# Estimates from a network trained on simulations for possibly hypothetical materials (not first-principles results)

Calculations on HfZrZnSi2O9 [I-4m2] with ML-r2SCAN meta-GGA yield an electronic permittivity of 3.73.

With ML-r2SCAN meta-GGA, we obtain for In4Te3S3 [Pmc2_1] an electronic permittivity by r2SCAN of 7.37.

With ML-r2SCAN meta-GGA, we obtain for a Ba8Pd23HfO32(001) slab [I-4m2] a surface energy of 1.61 J/m².

Calculations on a Tl2CaSe2(0001) slab [R-3m] with ML-r2SCAN meta-GGA yield an ionization potential of 3.96 eV.

With ML-r2SCAN meta-GGA, we obtain for K2GeF6 [P4/mnc] a mean electron effective mass of 0.67 electron masses.

Calculations on a film of a-Si0.6Sc0.4N1.2 on GaN with ML-r2SCAN with hybrid band edges (remark: a learned potential made the glass; this method failed a lab check) yield an electron barrier of 1.25 eV.

With ML-HSE06 hybrid DFT, we obtain for the lithium interstitial in BiVO4 [I4_1/a] (remark: further charges may be stable) a transition level above valence band (+1/0) of 2.48 eV.

With an ML model of a learned potential, we obtain for amorphous As40Ga5S55 a density of 3.17 g/cm³.

Calculations on Sr3Lu4O9 [R3] with ML-r2SCAN meta-GGA (remark: without LO-TO splitting) yield a highest zone-center phonon frequency of 662 cm⁻¹.

Calculations on a neutral aluminum vacancy in Cu2Au4Al [I4/mmm] (in the aluminum-rich limit) with ML-r2SCAN meta-GGA yield a formation energy of 1.24 eV.

With ML-r2SCAN+rVV10 on a learned potential's paths, we obtain for migration of the aluminum interstitial in Al4Sb3As [P-43m] (path: the easiest) a migration barrier of 0.81 eV.

With an ML model of the study of a defect (r2SCAN, against HSE06's band edges), we obtain for a cesium vacancy in CsTeO3F [P-6] (remark: further charges may be stable) a defect's formation energy in mid-gap, under the growth that favours it of 1.70 eV.

Calculations on Mg4Ti4MoWN10 [P6_3/mmc] with ML-r2SCAN, quasi-harmonic to first order yield a mean linear thermal expansion at 300 K by r2SCAN of 7.2 10⁻⁶/K.

With ML-r2SCAN meta-GGA, we obtain for Be6BN4 [P-3m1] a bulk modulus of 211 GPa.

Calculations on substitutional sulfur on the nitrogen site in ScAl7N8 [Cm] with ML-HSE06 hybrid DFT (remark: further charges may be stable) yield a transition level above valence band (0/-1) of 4.93 eV.

With ML-r2SCAN meta-GGA, we obtain for melt-quenched amorphous silicon germanium phosphorus oxide (Ge/(Si+Ge+P) = 0.3, P/(Si+Ge+P) = 0.08) (remark: a learned potential made the glass) a static dielectric constant of 4.39.

With ML-r2SCAN+D3, we obtain for amorphous Ge36As7Se57 (remark: a learned potential made the glass) a predicted gap without tail states of 1.57 eV.

With ML-r2SCAN with HSE06 band edges, we obtain for the V3Sn/O-terminated diamond (001) metal-semiconductor junction (remark: this method failed a lab check) an electron barrier of 2.94 eV.

Calculations on Ru (11-20)/single-layer Bi2Te3 with ML-r2SCAN+rVV10 with HSE06 band edges (remark: this method failed a lab check) yield an electron barrier of -0.52 eV.

Calculations on Zn5Fe6Ge4O3 [R-3m] with ML-r2SCAN meta-GGA yield a shear modulus of 47.2 GPa.

With ML-r2SCAN meta-GGA, we obtain for a dilute Ga solute in Ru [P63/mmc] a heat of solution from its element of -0.06 eV.

Calculations on an oxygen vacancy in Gd2ScInO6 [P2/c] with ML-HSE06 hybrid DFT (remark: further charges may be stable) yield a transition level above valence band (+1/0) of 3.16 eV.

With ML-r2SCAN+rVV10, we obtain for Cs3Zn4Te6S10 [C2] a formation energy of -0.63 eV per atom.

Calculations on P21/c Co2Al9(101) on P-3m1 HfS2(0001) with ML-r2SCAN+rVV10 (remark: this method failed a lab check) yield a work of separation of 0.91 J/m².